Estimates from a network trained on simulations for possibly hypothetical materials:

We ran ML-r2SCAN meta-GGA on W3Ta on top of ZrO2 (remark: a learned potential made the glass) and found that its unrelaxed work of separation is 3.41 J/m².